Machine-learning estimates for materials that may not exist

ML-r²SCAN+rVV10 on a learned potential's paths run on silicon diphosphate (space group C2/c, No. 15), interstitial phosphorus diffusion, ion charge: 2, path: the easiest finished: migration barrier = 1.24 eV
ML-r²SCAN+rVV10 run on a-Cu₀.₂₆Ge₀.₀₇Te₀.₀₅Se₀.₆₂ (remark: a learned potential made the glass) finished: density = 4.94 g/cm³
ML-r²SCAN run on RhO₂ on a Si(110) substrate, with Te segregation finished: interface energy = -5.79 J/m²
ML-HSE06 with spin-orbit coupling where it matters, averaged at 300 K, over all directions run on BeAg₂SnSe₅S (space group P1, No. 1) finished: mean hole mass in HSE06 = 0.69 mₑ
ML-r²SCAN+rVV10 run on BaCaZnSb₂ (space group C2, No. 5) finished: shear modulus = 24.0 GPa
ML-r²SCAN+rVV10 with HSE06 band edges run on CuAgTeCl₆ (space group P321, No. 150), hydrogen at an interstitial site (Hᵢ) (remark: further charges may be stable) finished: transition level above valence band (0/-1) = 1.34 eV
ML-HSE06 with spin–orbit coupling run on In0.125Ga0.875As0.6875Sb0.3125/AlAs0.875Sb0.125 on InAs(001) (remark: this method failed a lab check) finished: hole barrier from the first layer into the second = 0.52 eV
ML-r²SCAN+rVV10 with HSE06 band edges run on tetragonal WSi₂(001) on orthorhombic Bi₂SiO₅(110) (remark: this method failed a lab check) finished: electron barrier = 0.91 eV
ML-r²SCAN run on NbPd/a-ZrO₂ interface (remark: a learned potential made the glass; this method failed a lab check) finished: effective work function = 4.13 eV
ML-r²SCAN+D3 run on a-Ge₀.₂₉Te₀.₁Se₀.₅₃S₀.₀₈ (remark: a learned potential made the glass) finished: formation energy = -0.14 eV/atom
ML-r²SCAN+rVV10 with HSE06 band edges run on P-3m1 SrMg2Sb2(10-11) on Pnma BaCO3(100) finished: valence offset (film less substrate) = 3.92 eV
ML-PBEsol run on Hf₂TaZn₃Si₆ (space group P4/n, No. 85) finished: resistivity at 300 K = 23.9 μΩ cm
ML-HSE06 with spin–orbit coupling run on CdSSe (56.25% Se)–InAlAs (6.25% In) heterointerface grown on Zn₀.₁₂₅Cd₀.₈₇₅Se(001) (remark: this method failed a lab check) finished: hole barrier from the first layer into the second = -0.81 eV
ML-r²SCAN+rVV10 run on a-In₀.₅₈Ga₀.₂₁Si₀.₂₁O₁.₆₀₅ (remark: a learned potential made the glass) finished: density = 5.60 g/cm³
ML-r²SCAN+rVV10 run on amorphous hafnium lanthanum scandium oxynitride (La/(Hf+La+Sc) = 0.36, Sc/(Hf+La+Sc) = 0.25, N/(N+O) = 0.08) (remark: a learned potential made the glass) finished: density = 7.02 g/cm³
ML-r²SCAN run on amorphous Si85Y15 oxynitride with 37% N (remark: a learned potential made the glass) finished: formation energy = -2.26 eV/atom
ML-r²SCAN run on La₃Gd₃Ga₂Sn₈O₂₆ (space group Imma, No. 74), Gd–La exchange defect, charge: 0 finished: energy to exchange two nearby atoms = -0.34 eV
ML-r²SCAN+D3 run on a-Si₀.₁₄P₀.₃₇Te₀.₁₇Se₀.₃₂ (remark: a learned potential made the glass) finished: formation energy = -0.10 eV/atom
ML-r²SCAN run on Mg₂InSbO₆ (space group R3, No. 146) finished: mean electron effective mass = 0.33 electron masses
ML-r²SCAN run on KTiO₃ (space group R3c, No. 161) finished: formation energy = -2.52 eV per atom
ML-r²SCAN run on YScCuGa(110) surface (space group F4̄3m, No. 216) finished: work function = 3.54 eV
ML-r²SCAN run on HoAlB4 (space group Pbam), Ho and B on each other's sites, charge: 0 finished: energy to exchange two nearby atoms = 8.02 eV
ML-HSEsol run on MgAu₂HfSe₄ (space group C2/c, No. 15) finished: static dielectric constant = 12.5
ML-r²SCAN run on Zr₂Pt₉Ag (space group P4/mmm, No. 123) finished: bulk modulus = 230 GPa